Formula; Theory; Remark; Interfacial work of separation [J m-2]
calcium selenide (100) on a Ba₄Ta₂O₉(0001) substrate; ML-r2SCAN+rVV10; this method failed a lab check; 0.30
copper(110) on an yttrium fluoride (010) substrate; ML-r2SCAN+rVV10; this method failed a lab check; 0.52
scandium trialuminide (111) on a HfRu(110) substrate; ML-r2SCAN+rVV10; this method failed a lab check; 3.79
Nb₄AlC₃(0001) on a barium magnesium niobate (01-11) substrate; ML-r2SCAN+rVV10; this method failed a lab check; 2.21
ditantalum nitride (0001) on a xenon(111) substrate; ML-r2SCAN+rVV10; this method failed a lab check; 0.22
tetrapalladium sulfide (001) on a Mg₄Nb₂O₉(0001) substrate; ML-r2SCAN+rVV10; this method failed a lab check; 1.29
Al₆Ge₅(10-11) on a ruthenium(10-10) substrate, lattice match 4; ML-r2SCAN+rVV10; this method failed a lab check; 4.11
P-4m2 Si3Ge(112) [diamond structure (110)] on I4/mcm V5Si3(110); ML-r2SCAN+rVV10; this method failed a lab check; 3.55
Pmc21 AlInN2(100) [wurtzite (11-20)] on P42/mmc PtS(001), fit 2; ML-r2SCAN+rVV10; this method failed a lab check; 1.17
cobalt digermanide (110) on a lanthanum zirconate (110) substrate; ML-r2SCAN+rVV10; this method failed a lab check; 0.91
SrZn₂P₂(0001) on a Ba₄As₂O(001) substrate; ML-r2SCAN+rVV10; this method failed a lab check; 0.85
YIr₂(111) on a SrNbO₃(010) substrate; ML-r2SCAN+rVV10; this method failed a lab check; 3.16
magnesium fluoride (100) on a dicopper tin trisulfide (010) substrate; ML-r2SCAN+rVV10; this method failed a lab check; 0.42
FeNi(001) on a perovskite calcium stannate (010) substrate; ML-r2SCAN+rVV10; this method failed a lab check; 2.65
rhodium silicide (100) on a Nb₂AlC(0001) substrate; ML-r2SCAN+rVV10; this method failed a lab check; 4.35
silicon disulfide (110) on a magnesium silicide (111) substrate; ML-r2SCAN+rVV10; this method failed a lab check; 0.23
tantalum pentoxide (100) on an aluminum nitride (11-20) substrate; ML-r2SCAN+rVV10; this method failed a lab check; 3.05
phosphorus(010) on an aluminum fluoride (01-12) substrate, lattice match 4; ML-r2SCAN+rVV10; this method failed a lab check; 0.19
praseodymium dihydride (111) on a Ba₂Bi₂O₅(100) substrate; ML-r2SCAN+rVV10; this method failed a lab check; 0.99
magnesium tantalate (101) on a barium stannate (100) substrate; ML-r2SCAN+rVV10; this method failed a lab check; 1.62
P42/mnm CoF2(110) on I-42d AgAlTe2(103), fit 2; ML-r2SCAN+rVV10; this method failed a lab check; 0.98
tantalum nitride (11-20) [P-6m2] on a ceria(111) substrate; ML-r2SCAN+rVV10; this method failed a lab check; 2.97
tantalum diboride (10-11) on a HgCdO₂(11-1) substrate; ML-r2SCAN+rVV10; this method failed a lab check; 1.93
tin(110) on a strontium hydride chloride (001) substrate; ML-r2SCAN+rVV10; this method failed a lab check; 0.26
nickel disilicide (110) on a rhombohedral lanthanum aluminate (11-20) substrate; ML-r2SCAN+rVV10; this method failed a lab check; 1.34
strontium titanate (110) on a copper gallium sulfide (110) substrate; ML-r2SCAN+rVV10; this method failed a lab check; 1.11
tungsten diselenide (0001) on a BaMg₂P₂(0001) substrate; ML-r2SCAN+rVV10; this method failed a lab check; 0.43
lutetium(10-10) on a Pd₇Se₄(010) substrate; ML-r2SCAN+rVV10; this method failed a lab check; 4.42
aluminum arsenate (0001) on an AgScSe₂(0001) substrate, lattice match 2; ML-r2SCAN+rVV10; this method failed a lab check; 1.09
strontium(10-10) on a strontium titanate (100) substrate; ML-r2SCAN+rVV10; this method failed a lab check; 2.13
ruthenium aluminide (100) on a praseodymium(0001) substrate; ML-r2SCAN+rVV10; this method failed a lab check; 4.36
P63/mmc Mg(0001) on Fd-3m C(111), fit 2; ML-r2SCAN+rVV10; this method failed a lab check; 4.34